Approximate values from a learned model (not simulated directly):

C8H10N4O2 (space group P-1), (010) surface, from the bulk band edges by ML-r2SCAN -> ionisation energy 5.61 eV
TaN (110)/ML α-In<sub>2</sub>Se<sub>3</sub> (tetrahedral In down) by ML-r2SCAN+rVV10 -> rigid work of separation 4.72 J/m^2
Pm-3m NdZn(110) on P2/c ScNbO4(11-1) by ML-r2SCAN+rVV10 with HSE06 band edges (remark: this method failed a lab check; 4f levels left out) -> n-type Schottky barrier height 0.59 eV
a-Si<sub>0.53</sub>Al<sub>0.42</sub>B<sub>0.05</sub>O<sub>1.765</sub> by ML-r2SCAN with HSE06's shift (remark: a learned potential made the glass; this method failed a lab check) -> estimated optical band gap (Tauc) 6.46 eV
SrW<sub>6</sub>O<sub>12</sub> (space group No. 148), (11-20) surface by ML-r2SCAN -> surface energy 1.03 J/m^2
NbFeSb (110) [F-43m] with a RbNdO<sub>2</sub> (10-14) [R-3m] overlayer by ML-r2SCAN+rVV10 with HSE06 band edges (remark: 4f levels left out) -> valence-band edge of RbNdO<sub>2</sub> above that of NbFeSb -2.86 eV
a-Ge<sub>0.08</sub>Si<sub>0.14</sub>Se<sub>0.78</sub> by ML-r2SCAN with HSE06's shift (remark: a learned potential made the glass; this method failed a lab check) -> estimated optical band gap (Tauc) 1.75 eV
La<sub>0.5</sub>Bi<sub>0.5</sub>ScO<sub>3</sub>/LaLuO<sub>3</sub> heterostructure, coherently strained to (001)-oriented Ba<sub>0.5</sub>Pb<sub>0.5</sub>TiO<sub>3</sub> by an ML model of a dielectric-dependent hybrid with spin–orbit coupling (remark: this method failed a lab check) -> valence-band edge of La<sub>0.5</sub>Bi<sub>0.5</sub>ScO<sub>3</sub> above that of LaLuO<sub>3</sub> 0.33 eV
Bi (01-12)/ML SnS<sub>2</sub> by ML-r2SCAN+rVV10 with HSE06 band edges (remark: this method failed a lab check) -> n-type Schottky barrier height 0.22 eV
LaHO (space group No. 187) by ML-PBEsol -> estimated energy gap 2.73 eV
LiMnFeGe (space group F-43m), (110) surface by ML-r2SCAN -> work function Φ 3.51 eV
interface between CuZr and Al<sub>2</sub>O<sub>3</sub> by ML-r2SCAN (remark: a learned potential made the glass; this method failed a lab check) -> effective work function 3.73 eV
BL SnSe by ML-r2SCAN+rVV10 (remark: this method failed a lab check) -> W<sub>sep</sub> 0.494 J/m^2
Y<sub>2</sub>La<sub>3</sub>Si (space group No. 25), (001) surface by an ML model of the study of adsorption in HSE06+D4 (starting from r2SCAN's structures) -> chlorine adsorption energy E<sub>ads</sub> at the HSE06-D4 level -3.31 eV
Ag<sub>2</sub>MgCrF<sub>7</sub> (space group No. 127) by ML-r2SCAN+U and HSE06 -> high-frequency dielectric constant ε<sub>∞</sub> 2.52
RbBeInO<sub>3</sub> (space group No. 11) by ML-r2SCAN -> m<sub>e</sub>* 0.41 mₑ
PbBr<sub>2</sub> (100) [Pnma] with a GaP (110) [F-43m] overlayer by ML-r2SCAN+rVV10 with HSE06 band edges -> valence-band edge of GaP above that of PbBr<sub>2</sub> 1.65 eV
Ge7Si9 (space group Pm), In on Ge's site by ML-r2SCAN with HSE06 band edges (remark: further charges may be stable) -> E(-1/0) - E<sub>VBM</sub> 0.00 eV
monolayer SnO on Ir(111) by ML-r2SCAN+rVV10 with HSE06 band edges (remark: this method failed a lab check) -> n-type Schottky barrier height 1.73 eV
Sm<sub>2</sub>NiO<sub>4</sub> (space group No. 139), (001) surface by ML-r2SCAN+U -> surface energy 1.24 J/m^2
Al<sub>2</sub>O<sub>3</sub> (11−20) (corundum structure) covered by Pd (111) by ML-r2SCAN+rVV10 (remark: this method failed a lab check) -> ideal work of separation 1.30 J/m^2
NiIrAsO6 (space group P-31c) by ML-r2SCAN+U -> enthalpy of formation -1.12 eV per atom
RbY<sub>2</sub>CuS<sub>4</sub> (space group No. 63) by ML-optB88-vdW -> enthalpy of formation -1.83 eV per atom
PuTe3 (space group Cmcm) by ML-r2SCAN -> intraband plasma frequency 4.66 eV